- C2/m bismuth diselenide (10-1)/P-3m1 hafnium disulfide (0001) stack: ML-r2SCAN+rVV10 (remark: this method failed a lab check) work of separation 0.24 J/m²
- Fd-3m LaPt2(100) on Fm-3m LaS(100): ML-r2SCAN+rVV10 (remark: this method failed a lab check) work of separation 1.70 J/m²
- P63/mmc thulium (0001)/Fm-3m polonium dioxide (111) stack: ML-r2SCAN+rVV10 (remark: this method failed a lab check) work of separation 5.75 J/m²
- P4/mmm TaRu (101)/P42/mnm ruthenium dioxide (100) stack: ML-r2SCAN+rVV10 (remark: this method failed a lab check) work of separation 4.92 J/m²
- Pnma titanium monoboride (101)/P4/nmm AgLaOS (001) stack: ML-r2SCAN+rVV10 (remark: this method failed a lab check) work of separation 2.77 J/m²
- P-4m2 AlGaAs2(100) [zincblende (110)] on Pnma CsPbBr3(010): ML-r2SCAN+rVV10 (remark: this method failed a lab check) work of separation 0.66 J/m²
- Pm-3n Nb3Te (110)/C2/c bismuth vanadate (010) stack: ML-r2SCAN+rVV10 (remark: this method failed a lab check) work of separation 3.09 J/m²
- P63/mmc palladium monotelluride (10-10)/P63/mmc BaAgSb (0001) stack: ML-r2SCAN+rVV10 (remark: this method failed a lab check) work of separation 0.85 J/m²